Estimates, from a fitted model

ML-estimated volume modulus [GPa]:
TaSi is 217
Be2Cr is 152
TlHSe2 is 22.9
Nd0.9Ce0.1 is 31.8
AsSiO4 is 41.6
Sr3MgNb2S9 is 61
MnTe0.96Se0.04 is 38.3
GaTi4Au3 is 153
FeAsO is 146
Tm0.5Gd0.5Pd3B0.35 is 150
Hf3TaFe7.85Zn0.15 is 182
Sr2CaSi2O7 is 98
ZrTa3O6 (R-3) is 158
Ca(SiSb3)4 is 46.0
MnAl2O3.68S0.32 is 156
Se0.7S0.3 is 13.2
Nb4Pd0.194F0.006SiSb2 is 138
TmAg6O9N3 is 51
BaPt2P9 is 95
Mg(BrO3)2 (magnesium bromate) is 21.3
Sb2Fe4S9 is 39.4
Al4Sb2O9 is 102
PdNiO2 is 179
In1.98Mo0.02O3 is 185
ZnCS3 is 29.1
K2Ti2Se9 is 20.4
Lu0.2Gd0.8InAu2 is 101
W0.15Mo2.85P4 is 200
Y0.38La0.62 (#194) is 32.2
CsCaBP2O8 is 52
RbBa2Ga2F11 is 42.3
SrZn(GeO3)2 is 97